{"compound": "potassium nickel titanium sulfide (KNiTiS4)", "space_group": "Imma, no. 74", "method": "ML-HSE06", "predicted band gap [eV]": 0.48}
{"compound": "C12H11Cl2HgNOS", "space_group": "P-1, no. 2", "method": "ML-HSE06", "predicted band gap [eV]": 3.49}